1. Cr(110)/spinel-type ZnGa2O4(001): ML-r2SCAN+rVV10 with HSE06 band edges Schottky barrier Φ_n 0.5 eV
2. PrRh3In2 (Cmmm, orthorhombic): ML-DFT-r2SCAN B_0 138 GPa
3. SnSe monolayer in contact with Rh(100): ML-r2SCAN+rVV10 with HSE06 band edges (remark: this method failed a lab check) Schottky barrier Φ_n 0.4 eV
4. Si-Ge-Te glass (20 at.% Ge and 13 at.% Te, balance Si): ML-DFT-HSE06 (remark: a learned potential made the glass) predicted E_g (without band tails) 1.7 eV
5. CuBi2BO8 (P21/c, monoclinic): ML-DFT-r2SCAN (remark: without LO-TO splitting) ω_max(Γ) 1075 cm^-1
6. Sr2NiPd (R3m, rhombohedral), (0001) face: ML-r2SCAN+rVV10 surface energy σ 0.3 J m-2
7. Pd (P63/mmc), dilute Ca solute: ML-DFT-r2SCAN heat of solution with respect to the pure elemental solute -1.9 eV
8. Y5Si3 in contact with SiGe(100): ML-r2SCAN with HSE06 band edges (remark: this method failed a lab check) Schottky barrier Φ_n 0.3 eV